Surrogate-model predictions for possibly hypothetical materials.

Crystal, Symmetry, Functional, Remark, Minimum phonon thermal conductivity [W/(m K)]
TiLa, "Pnma, no. 62", ML-DFT-r2SCAN, "probably metallic, and in good metals electrons carry most of the heat", 0.44
Ba2Mn12P7, P-6, ML-DFT-r2SCAN, "probably metallic, and in good metals electrons carry most of the heat", 1.0
BaNi5Sb2, Immm, ML-DFT-r2SCAN, "probably metallic, and in good metals electrons carry most of the heat", 0.67
C12H20N12Na2CaO18, P-1, ML-r2SCAN+rVV10, -, 1.2
Zr8Fe2C, "C2/m, no. 12", ML-DFT-r2SCAN, "probably metallic, and in good metals electrons carry most of the heat", 0.77
C15H10N4, P-1, ML-r2SCAN+rVV10, -, 1.0
CaAc3Cu10Se, "F-43m, no. 216", ML-r2SCAN+rVV10, "probably metallic, and in good metals electrons carry most of the heat", 0.57
Hf6RuIn, "R-3, no. 148", ML-DFT-r2SCAN, "probably metallic, and in good metals electrons carry most of the heat", 0.57
Zr3Ti4V9N2, "Aea2, no. 41", ML-DFT-r2SCAN, "probably metallic, and in good metals electrons carry most of the heat", 1.1
SmCoB, P4/nmm, ML-r2SCAN+rVV10, "probably metallic, and in good metals electrons carry most of the heat", 0.9
Ni2Sb3, P-3m1, ML-DFT-r2SCAN, "probably metallic, and in good metals electrons carry most of the heat", 0.63
CaLaAu4, "Immm, no. 71", ML-DFT-r2SCAN, "probably metallic, and in good metals electrons carry most of the heat", 0.35
CaPd2Al3, "P6/mmm, no. 191", ML-DFT-r2SCAN, "probably metallic, and in good metals electrons carry most of the heat", 1.0
Zn8NiPt16Rh7, "Pmn21, no. 31", ML-DFT-r2SCAN, "probably metallic, and in good metals electrons carry most of the heat", 0.9
TiMn2C2, R-3m, ML-DFT-r2SCAN, "probably metallic, and in good metals electrons carry most of the heat", 2.0
K4Ni7(PO4)6, Cm, ML-r2SCAN+U, -, 1.3